Formula; Space group; Theory; n⊥c (λ = 589 nm)
Li5P5Se12; P-4; ML-r²SCAN+rVV10 shifted to the HSE06 gap; 2.8
Ga2TeSe4; I4/m, no. 87; ML-r²SCAN+rVV10 shifted to the HSE06 gap; 3.7
RbKMg2As2; P4mm, no. 99; ML-r²SCAN+rVV10 shifted to the HSE06 gap; 2.9
Ba3Ho2O5F2; I4/mmm, no. 139; ML-r²SCAN shifted to the HSE06 gap; 1.8
Hf2N2O; P-3m1, no. 164; ML-r²SCAN shifted to the HSE06 gap; 2.7
La2MgPdO6; R-3; ML-r²SCAN shifted to the HSE06 gap; 2.4
Ca4SbTe2Br; I4/mmm, no. 139; ML-r²SCAN+rVV10 shifted to the HSE06 gap; 2.8
Rb3Pb3NpS8; R-3m, no. 166; ML-r²SCAN+rVV10 shifted to the HSE06 gap; 2.8
FrKUS4; I4/mmm, no. 139; ML-r²SCAN shifted to the HSE06 gap + SOC; 2.6
MnUTeO6; P4_2nm, no. 102; ML-r²SCAN+U shifted to the HSE06 gap; 2.3
ordered Mg0.5Hg0.5Te; I-42d, no. 122; ML-r²SCAN shifted to the HSE06 gap; 3.2
RbK2Ag3Bi2; R-3m; ML-r²SCAN shifted to the HSE06 gap + SOC; 4.2
Pm3BiGeS7; P63; ML-r²SCAN shifted to the HSE06 gap; 3.1
RbZn2(BO3)Cl2; R32, no. 155; ML-r²SCAN shifted to the HSE06 gap; 1.6
K3Ca3Sb2As; P-62m, no. 189; ML-r²SCAN+rVV10 shifted to the HSE06 gap; 3.3
BaHfV2O8; P-3, no. 147; ML-r²SCAN shifted to the HSE06 gap; 2.0